Estimates, from a fitted model

# ML-estimated highest phonon frequency [cm^-1]; ML-estimated coefficient of thermal conductivity [W/(m K)]
Sr2LuTaO6 | 821, 2.91
Cs0.15Li2.85TaO4 | 819, 1.84
LiBr0.17I0.83 | 178, 0.83
NbCo3O8 | 837, 4.60
Zn2PHS5 | 1553, 1.95
PrHoO3 | 601, 2.07
Cd2Ga2Se5 | 289, 1.79
NbGa2Ag5S8 | 435, 0.353
Y3PbS | 297, 6.1
Pr0.94Er0.06 | 132, 8.4
NaAgO2 | 564, 5.9
Rb6V4Te3Cl12O16 | 982, 0.94
Mn2Cd2O7 | 778, 3.16
K2AgBiCl6 | 280, 0.422
hexagonal SrSnGe3O9 (P-6c2, hexagonal) | 918, 2.79
ZnBi2Se4 | 195, 0.78
Tl2La2Ti3O10 | 832, 1.45
Na2Sb2Pd | 236, 1.16
EuErO3 | 586, 4.10
Ag5ErMo4O16 | 881, 1.03
monoclinic LaN3O9 (C2/m, monoclinic) | 1595, 1.81
KP(HS2)2 | 1799, 1.27
CsCdCO3F | 1462, 1.45
Cu2GeSe2.26S0.74 | 355, 1.30